Rough figures, taken from calculations and perturbed at random

4H-silicon carbide, pair made of a C self-interstitial and a C-on-Si antisite by approximate hybrid DFT (HSE06) → binding energy (C_{Si} (q = 0) + C_{i} (q = -1) -> (C_{Si}–C_{i}) (q = -1), energy cost of separating the pair) 3.74 eV
zircon-type ZrSiO4 (I4_1/amd), N_{i} diffusion, 3- charge state by approximate hybrid DFT (HSE06) → E_m (3D) 1.52 eV
alpha-quartz GeO2 (P3121), Al on Ge's site next to N on O's site by approximate hybrid DFT (HSE06) → binding energy (Al_{Ge} (q = 0) + N_{O} (q = +1) -> (Al_{Ge}–N_{O}) (q = +1), energy cost of separating the pair) 1.74 eV
h-BN (P63/mmc), B on N's site next to B on N's site by approximate hybrid DFT (HSE06) → acceptor ionization energy (0/-) 4.17 eV
α-Al2O3 (R-3c), C on O's site next to C on O's site by approximate hybrid DFT (HSE06) (remark: a level of C_O–C_O may be missing) → binding energy (C_{O} (q = 0) + C_{O} (q = 0) -> (C_{O}–C_{O}) (q = 0), energy cost of separating the pair) 3.76 eV
monoclinic zirconium dioxide, pair made of the O vacancy and Sr at the Zr position by approximate hybrid DFT (HSE06) (remark: the host may rearrange around Sr_Zr–v_O(+2)) → (2+/0) level relative to the valence band maximum 0.6 eV
rock-salt magnesium oxide (Fm-3m), Al_{i} diffusion, 1+ charge state by approximate DFT (r2SCAN) → E_m (3D) 1.59 eV
HfSiO4 (I41/amd), Si on Hf's site next to Ti on Hf's site by approximate hybrid DFT (HSE06) → (-/2-) level's depth below the conduction band minimum 1.83 eV
HfZrO4 (Pc), La on Hf's site next to Ti on Hf's site, an ordered alloy by approximate hybrid DFT (HSE06) → acceptor ionization energy (0/-) 0.65 eV
CuAu-type InGaAs2, pair made of H in an interstitial position and Si at the Ga position, ordered mixed crystal by approximate hybrid DFT (HSE06) (remark: Si_Ga–H_i(+2) can rearrange into a lower defect) → binding energy (Si_{Ga} (q = +1) + H_{i} (q = +1) -> (Si_{Ga}–H_{i}) (q = +2), energy cost of separating the pair) -0.27 eV
rhombohedral LAO, pair made of Mg at the Al position and Ca at the La position by approximate hybrid DFT (HSE06) (remark: the host may rearrange around Ca_La–Mg_Al(+2); the host may rearrange around Ca_La–Mg_Al(+1)) → (2+/+) level relative to the valence band maximum 0.27 eV
silicon-I, pair made of Ni in an interstitial position and substitutional Zn by approximate hybrid DFT (HSE06) (remark: at or just beyond a band edge in HSE06) → (-/2-) level relative to the valence band maximum 0.63 eV